- orthorhombic CaPdGe(114) surface (space group Imm2): ML-r²SCAN WF 3.40 eV
- Ba4YNb4OsO16 (space group P1): ML-r2SCAN, quasi-harmonic to first order r²SCAN orientation-averaged coefficient of linear thermal expansion at room temperature 7.4 ppm/°C